Surrogate-model predictions

ML-estimated r2SCAN+rVV10 run on P-3m1 Ni2In3(10-10) on Pm-3m HoHg(111) finished: work of separation = 2.79 J/m²
ML-estimated r2SCAN+rVV10 run on film of cubic CaO (100) on cubic PbTiO3 (100) finished: work of separation = 1.29 J/m²
ML-estimated r2SCAN+rVV10 run on film of cubic LaPt2 (110) on orthorhombic Ni2Si (100) finished: work of separation = 3.05 J/m²
ML-estimated r2SCAN+rVV10 run on film of cubic PrMg (110) on orthorhombic ZrGe2 (010) finished: work of separation = 2.62 J/m²